formula  space group  case  functional  remark  result
Zr<sub>4</sub>Be<sub>2</sub>Ge<sub>6</sub>TeS  P4mm, #99  -  ML-r²SCAN  -  bulk modulus B 107 GPa
tetragonal BaTe<sub>2</sub>(112)/fluorite ThO<sub>2</sub>(111) heterointerface  -  -  ML-r2SCAN+rVV10 with HSE06 band edges  -  valence band offset ΔE<sub>v</sub> (positive if lower in ThO<sub>2</sub>) 3.2 eV
Bi2Fe2O5  Cc  -  ML-r2SCAN+U  without LO-TO splitting  ω<sub>max</sub>(Γ) 583 cm-1
Cs<sub>6</sub>CdSe<sub>4</sub>  P6<sub>3</sub>mc, #186  (0001)-oriented surface  ML-r²SCAN  -  γ<sub>surf</sub> 0.2 J/m^2
Zr-Al-La-O glass (cation ratio Zr:Al:La = 52:28:20)  -  -  ML-r2SCAN+rVV10  a learned potential made the glass  tensile modulus 123 GPa
MnNiBiIO7  P-31c  -  ML-r2SCAN+U  -  effective hole mass 6 m_0
CrFePd<sub>2</sub>Al<sub>2</sub>  P2/c, #13  -  ML-r²SCAN  -  modulus of rigidity 58 GPa
InP/Cd<sub>x</sub>Mg<sub>1−x</sub>Se (x = 0.4375), pseudomorphic on GaSb(110)  -  -  ML-HSE06 + SOC  this method failed a lab check  conduction band offset ΔE<sub>c</sub> (positive if lower in InP) 0.5 eV
C<sub>5</sub>H<sub>5</sub>N<sub>9</sub>O<sub>6</sub>  P-1, #2  for T = 300 K  ML-r2SCAN+rVV10  -  phonon thermal conductivity of the isotopically pure crystal 1.7 W m-1 K-1
single-layer GaSe in contact with HfSiS  -  -  ML-r2SCAN+rVV10 with HSE06 band edges  this method failed a lab check  n-type Schottky barrier height 1.4 eV
KNa<sub>3</sub>Cd<sub>4</sub>F<sub>12</sub>  Im-3, #204  -  ML-r²SCAN  -  m<sub>e</sub>* 0.5 m_0
Mg<sub>2</sub>SiO<sub>4</sub>(100) with a Ni(001) overlayer  -  -  ML-r2SCAN+rVV10  this method failed a lab check  work of separation 1.3 J/m^2
BaHf<sub>x</sub>Ti<sub>1−x</sub>O<sub>3</sub> (x = 0.75)/CaSn<sub>x</sub>Ti<sub>1−x</sub>O<sub>3</sub> (x = 0.25), pseudomorphic on LaAlO<sub>3</sub>(001)  -  -  an ML model of a dielectric-dependent hybrid + SOC  this method failed a lab check  conduction band offset ΔE<sub>c</sub> (positive if lower in BaHf<sub>0.75</sub>Ti<sub>0.25</sub>O<sub>3</sub>) -0.2 eV
VAg  P4/nmm, #129  (102)-oriented surface  ML-r²SCAN  -  γ<sub>surf</sub> 1.6 J/m^2
Mg<sub>6</sub>PbSiO<sub>2</sub>  Fm-3m, #225  (110)-oriented surface  an ML model of the study of adsorption in HSE06 (starting from r2SCAN's structures)  -  HSE06-calculated hydrogen adsorption energy ΔE_H -0.4 eV
SrHfO<sub>3</sub>/PbHf<sub>x</sub>Sn<sub>1−x</sub>O<sub>3</sub> (x = 0.25), pseudomorphic on LSAT(001)  -  -  an ML model of a dielectric-dependent hybrid + SOC  this method failed a lab check  conduction band offset ΔE<sub>c</sub> (positive if lower in SrHfO<sub>3</sub>) -2.0 eV
amorphous N55Y45 oxide  -  -  ML-r2SCAN+rVV10  a learned potential made the glass  ΔE<sub>f</sub> -2.4 eV/atom
Si-doped Ga<sub>2</sub>O<sub>3</sub> glass (14 cation % Si)  -  -  ML-r2SCAN+rVV10  a learned potential made the glass  ΔE<sub>f</sub> -2.1 eV/atom
Hf<sub>2</sub>Sc<sub>2</sub>SiPRh<sub>3</sub>Au<sub>3</sub>  P-6m2, #187  -  ML-GGA-PBEsol  -  electrical resistivity at 300 K 64 micro-ohm cm
Cs3Cd2VS6  C2/c  (110) surface  ML-r²SCAN  -  γ<sub>surf</sub> 0.2 J/m^2
Rb<sub>5</sub>La<sub>3</sub>Ce<sub>2</sub>O<sub>10</sub>  P2/c, #13  (001)-oriented surface  an ML model of the study of adsorption in HSE06 (starting from r2SCAN's structures)  -  HSE06-calculated oxygen adsorption energy ΔE_O 0.5 eV
amorphous Hf58Y42 oxide  -  -  ML-r²SCAN  a learned potential made the glass  ε<sub>s</sub> 19
GaAs<sub>0.4375</sub>P<sub>0.5</sub>Sb<sub>0.0625</sub>/In<sub>0.125</sub>Ga<sub>0.875</sub>As<sub>0.75</sub>Sb<sub>0.25</sub>, pseudomorphic on GaAs<sub>0.5625</sub>Sb<sub>0.4375</sub>(110)  -  -  ML-HSE06 + SOC  this method failed a lab check  conduction band offset ΔE<sub>c</sub> (positive if lower in GaAs<sub>0.4375</sub>P<sub>0.5</sub>Sb<sub>0.0625</sub>) 0.0 eV
Mn<sub>2</sub>In<sub>2</sub>CoGe<sub>2</sub>  P2<sub>1</sub>2<sub>1</sub>2<sub>1</sub>, #19  -  ML-r2SCAN, quasi-harmonic to first order  -  average linear CTE at 300 K (r2SCAN) 19 ppm/°C
KHoTe<sub>2</sub>  P-3m1, #164  (10-13)-oriented surface  ML-r²SCAN  -  γ<sub>surf</sub> 0.4 J/m^2
LiYAlVN<sub>4</sub>  I-4, #82  -  ML-HSE  -  estimated bandgap energy 3.2 eV
Al<sub>2</sub>Ge<sub>2</sub>O<sub>7</sub>  C2/c, #15  substitutional La on the O site, optimal growth conditions for forming the defect  ML-r2SCAN with HSE06 band edges  further charges may be stable  E<sub>form</sub> (E<sub>F</sub> at midgap) 3.9 eV
aluminum-iron-hydrogen glass (73 at.% Al, 7 at.% Fe and 20 at.% H, 2.219 g/cc)  -  -  ML-r2SCAN+rVV10  a learned potential made the glass  ΔE<sub>f</sub> 0.1 eV/atom
As<sub>2</sub>ZnSiTe<sub>2</sub>Sb<sub>2</sub>  C2, #5  -  ML-r2SCAN+rVV10  -  lattice contribution to the thermal conductivity at 300 K (directional average, single isotope per element, r2SCAN + BTE) 3 W m-1 K-1
ZrO<sub>2</sub> with a Cd<sub>3</sub>Y metal gate  -  -  ML-r²SCAN  a learned potential made the glass  work of separation with slabs frozen at the interface geometry 2.2 J/m^2
Zn2PoS  P3m1  Po and Zn on each other's sites, charge: 0  ML-r2SCAN+rVV10  -  swap energy ΔE<sub>swap</sub> for two nearby atoms 3.4 eV
Zr<sub>8</sub>Ta<sub>5</sub>N<sub>15</sub>  P-1, #2  -  ML-r²SCAN  -  modulus of rigidity 153 GPa